Surrogate-model predictions

According to ML-estimated DFT-HSE06, the Be_Hf–Y_Si complex in hafnon (HfSiO₄) has an Eb (energy released on pairing) for (Be_Hf–Y_Si)³⁻ formed from Be_Hf²⁻ + Y_Si¹⁻ of 0.13 eV. At the surrogate DFT-HSE06 level, sulfur incorporated on the oxygen sublattice neighboring the vanadium interstitial in baddeleyite-type HfO₂ (remark: shallow levels aren't counted) shows an Ec − ε(2-/1-) of 0.19 eV. According to estimated DFT-r2SCAN, V_C-mediated W_C diffusion in 3C-SiC (q = -2) has a migration barrier of 4.34 eV. According to ML-estimated DFT-HSE06, the Liᵢ–Nᵢ complex in alpha-quartz SiO₂ (P3₂21, No. 154) has an Eb (energy released on pairing) for (Liᵢ–Nᵢ)²⁻ formed from Liᵢ¹⁻ + Nᵢ¹⁻ of 0.13 eV. At the ML-DFT-r2SCAN level, V_O-mediated As_O diffusion in bixbyite Sc₂O₃ (q = +1) shows a migration barrier of 2.61 eV. At the ML-estimated DFT-HSE06 level, interstitial tantalum (Taᵢ) diffusion in orthorhombic YF₃ (q = +5) shows a migration barrier of 2.62 eV. According to ML-estimated DFT-HSE06, the Lu_B–Hᵢ complex in BN (F4̄3m, No. 216) has an Eb (energy released on pairing) for (Lu_B–Hᵢ)¹⁻ formed from Lu_B⁰ + Hᵢ¹⁻ of 0.9 eV. According to estimated DFT-HSE06, the Cᵢ–Coᵢ complex in HfZrO₄ (Pc, No. 7) (alloy with ordered site occupancy) (remark: shallow levels aren't counted) has an ε(2-/1-) − Ev of 4.63 eV.